Be3 Mg1 Te4 (P-43m) was studied in ML-r2SCAN+rVV10, where its mean linear thermal expansion at 300 K equals 7.6 ppm/K. Al3 Cd1 Li1 O12 Si3 (P-3) was studied in ML-DFT (r2SCAN), where its bulk modulus equals 92 GPa. amorphous Al52Co30Bi18 oxide was studied in ML-DFT (r2SCAN) (remark: a learned potential made the glass), where its static dielectric constant equals 12.9. Within ML-DFT (r2SCAN), a (101)-oriented surface of Cu4 Mg3 Si4 (Immm) is found to have a work function of 3.78 eV. Within ML-DFT (r2SCAN), Al1 Cu1 Mg1 S3 (Immm) is found to have a mean electron effective mass of 0.43 electron masses. Fm-3m RbH(100) on I-4 ZnGa2Te4(001) was studied in ML-r2SCAN+rVV10 with HSE06 band edges, where its valence offset (film less substrate) equals -1.22 eV. Within ML-r2SCAN on a learned potential's paths, vacancy-mediated aluminum self-diffusion in Ag2 Al9 Fe4 Y8 (P-1) (path: the easiest) is found to have a migration barrier of 1.07 eV. Br4 Cl2 Nb1 Rb2 (R-3m) was studied in ML-hybrid DFT (HSE06), where its estimated band gap equals 1.47 eV.